# Predictions of a model fitted to DFT for known or invented materials (not simulated directly)

## TeOCl2 (P2_1)
ML-DFT (r2SCAN) results
largest clamped film e31f: 0.42 C/m²

## NbInC2 (P222_1)
ML-DFT (r2SCAN) results
largest clamped film e31f: 0.64 C/m²